ML-r2SCAN meta-GGA predicts that In₂Pd₃AuGe₄ (space group P4̄m2, No. 115) has a transverse sound speed of 1.4 km/s.
ML-r2SCAN+rVV10 gives Y₄InN₅ (space group R3̄m, No. 166) a transverse sound speed of 4.1 km/s.
ML-r2SCAN+rVV10 gives Y2Cu3As4 (space group P21/m) a transverse sound speed of 2.7 km/s.
ML-r2SCAN meta-GGA predicts that CaIn4Ga2 (space group P4/nbm) has a transverse sound speed of 1.6 km/s.